# Output of a DFT surrogate for materials that may not exist (not simulated directly)

compound  symmetry  functional  formation enthalpy with spin-orbit coupling [eV atom⁻¹]
Bi2AcLi2Na  P-3m1  ML-r²SCAN+rVV10  -0.84